Estimated by a model fitted to DFT

## c-Si, complex formed by substitutional B and substitutional Lu
ML-estimated HSE06 results
E_bind for B_{Si} (q = -1) + Lu_{Si} (q = -1) ⇌ (B_{Si}-Lu_{Si}) (q = -2) (energy cost of separating the pair): 0 eV

## bixbyite In₂O₃, complex formed by Ca substituting for In and Zn substituting for In
ML-HSE06 results
E_bind for Ca_{In} (q = 0) + Zn_{In} (q = +1) ⇌ (Ca_{In}-Zn_{In}) (q = +1) (energy cost of separating the pair): 1.09 eV